| crystal | space group | system | method | VBM depth below vacuum [eV] |
|---|---|---|---|---|
| ZrPtF6 | P2/c | (11-1) surface | ML-r²SCAN | 7.1 |